Surrogate-model predictions

Task: estimate the ML-predicted HSE result for the Vac(Ga)-Vac(Ga) complex in gallium(III) nitride.
Answer: binding energy (energy cost of separating the pair) for Vac(Ga) (q = 0) + Vac(Ga) (q = 0) → (Vac(Ga)-Vac(Ga)) (q = 0) 1.22 eV

Task: estimate the ML-predicted HSE result for Al on Si's site next to Cl on C's site in 3C-SiC (F-43m).
Answer: binding energy (energy cost of separating the pair) for Al(Si) (q = -1) + Cl(C) (q = +1) → (Al(Si)-Cl(C)) (q = 0) 1.37 eV